Estimated by a model fitted to DFT

A Be atom occupying an In site paired with I substituting for O in bixbyite In2O3 (Ia-3) was studied in ML-estimated HSE06, where its charge-conserving binding energy for Be_In(+1) + I_O(+1) → Be_In–I_O(+2) equals 2.1 eV. Within ML-estimated HSE06, silicon replacing a carbon atom next to a copper interstitial in diamond is found to have a binding energy associated with Si_C(0) + Cu_i(-1) → Si_C–Cu_i(-1) of 0.58 eV. A single Li interstitial in the first coordination shell of interstitial N in silicon was studied in ML-predicted HSE06, where its binding energy for all-neutral constituents equals 1.66 eV. Within ML-HSE06, substitutional niobium on the zinc sublattice beside substitutional niobium on the gallium sublattice in InGaZnO4 (P2/m) (an ordered alloy) is found to have a stabilization energy of the pair in Nb_Ga(+2) + Nb_Zn(+1) → Nb_Ga–Nb_Zn(+3) of -0.33 eV. Within ML-estimated HSE06, B on W's site next to interstitial H in 2H-WS2 is found to have a neutral complex dissociation energy of 2.35 eV. Within ML-estimated HSE06, Fe replacing an Al atom next to Ge in place of one Al atom in theta-Al2O3 (remark: shallow levels aren't counted) is found to have a (+2/+1) level measured from the valence band maximum of 0.29 eV. Within surrogate HSE06, As on O's site next to interstitial Cu in rutile GeO2 is found to have an energy lowering upon pairing, As_O(-1) + Cu_i(+1) → As_O–Cu_i(0) of 1.13 eV. Within ML-predicted HSE06, an As_Zr substitution paired with Na replacing a Zr atom in monoclinic ZrO2 (remark: shallow levels aren't counted) is found to have a ε(-4/-6) above the valence band maximum of 5.16 eV. Zn substituting Si and migrating via a Si vacancy in the -2 charge state in SiC (P63mc) (4H) was studied in ML-estimated r2SCAN, where its hopping barrier for long-range diffusion equals 3.7 eV. Within ML-predicted HSE06, Br on N's site next to interstitial Be in wurtzite AlN (P63mc) (remark: shallow levels aren't counted) is found to have a transition level above valence band (+4/+2) of 2.69 eV. Within ML-predicted HSE06, Ta interstitial carrying total charge 0 in GaAs (F-43m) (zinc-blende) is found to have a migration energy of 1.71 eV. Li substituting for Ga and Sr at a site normally held by Ga side by side in zinc-blende GaP was studied in ML-estimated HSE06 (remark: shallow levels aren't counted), where its transition level above valence band (0/-1) equals 0.49 eV.